Estimates, from a fitted model

# ML-estimated bulk modulus [gigapascals]; ML-estimated melting point [K]
Rb2SeO3 = 23 944
InV2 = 130 1608
Rb6Er4Cd2S11 = 41 1507
Pt0.92Mn0.08 = 260 1824
Dy4Zr(SeO)4 = 100 2055
Fe0.9Mn0.1 = 140 1632
NiO6Pr2Ru = 160 1858
K4SBr2 = 16 972
Tb2Tl0.92Al0.08 = 58 1459
MgSn = 41 782
Ta(MnSi)6 = 180 1703
Pb0.62Sr0.38Se = 45 1353
ordered TlSe1.5Te0.5 = 21 664
Ge0.96Mg0.04P (No. 12) = 39 983
Ta5Sb6 = 110 1754
Al2ZrGdNi4 = 120 1562
SrSc4Si5Se17 = 37 1243
CoBr3 = 15 503
BiSeCl = 30 804
AlCu2Pd = 150 1420
Al0.89B1.6Ga0.4 = 140 1266
Ho2CrAsO7 = 180 2052
MnNbInC = 150 1713
H3Fe(PO4)2 = 49 810
La3CO7 = 110 2040
AsTa3O9 = 140 1717
Al1.002Fe0.003HO1.96Se0.04 = 130 1315
Ni2W3N = 370 1952
S3F = 10 340
Sn(FeB)2 (No. 65) = 160 1416
Dy2Ir2Na4O15S2 = 80 1260
Ti3Si0.31Ge0.69C2 (P63/mmc) = 180 2469